Machine-learning estimates, not calculations

At the estimated r2SCAN+rVV10 level, Fm-3m HoS(100) on R-3m MgCN2(11-20) (remark: this method failed a lab check: work of separation) shows an interfacial work of separation of 0.81 J/m².
At the estimated r2SCAN+rVV10 level, Fm-3m Cu(100) on Cmcm LaRh(010) shows an interfacial work of separation of 2.28 J/m².
At the estimated r2SCAN+rVV10 level, an In(101) [I4/mmm]/NdMg₂(110) [Fd3̄m] stack shows an interfacial work of separation of 1.83 J/m².
According to estimated r2SCAN+rVV10, a ZrSi(111) [Cmcm]/Hf₂S(101̄2) [P6₃/mmc] stack has an interfacial work of separation of 2.97 J/m².
At the estimated r2SCAN+rVV10 level, Fm-3m Cu(100) on P-4m2 CdZnTe2(100) [zincblende (110)] (remark: this method failed a lab check: work of separation) shows an interfacial work of separation of 1.29 J/m².
According to estimated r2SCAN+rVV10, a Nb₃Te₄(101̄0) [P6₃/m]/Ir₃Ge₇(110) [Im3̄m] stack has an interfacial work of separation of 1.52 J/m².
According to estimated r2SCAN+rVV10, a Nb₃Se₄(112̄0) [P6₃/m]/Pt₂Ge₃(100) [Pnma] stack has an interfacial work of separation of 1.31 J/m².
According to estimated r2SCAN+rVV10, a ScGe₂(021) [Cmcm]/Al(111) [Fm3̄m] stack has an interfacial work of separation of 1.83 J/m².
At the estimated r2SCAN+rVV10 level, P21/m ZrTe3(001) on Cmcm CsCuO(010) (remark: this method failed a lab check: work of separation) shows an interfacial work of separation of 0.4 J/m².
At the estimated r2SCAN+rVV10 level, a Ti₃AlN(111) [Pm3̄m]/RuSb₂(010) [Pnnm] stack (remark: this method failed a lab check: work of separation) shows an interfacial work of separation of 2.64 J/m².
At the estimated r2SCAN+rVV10 level, Fm-3m NaBr(100) on R-3m RbTmS2(0001) shows an interfacial work of separation of 0.18 J/m².
At the estimated r2SCAN+rVV10 level, a RbLuS₂(101̄4) [R3̄m]/RbLaO₂(101̄4) [R3̄m] stack shows an interfacial work of separation of 0.65 J/m².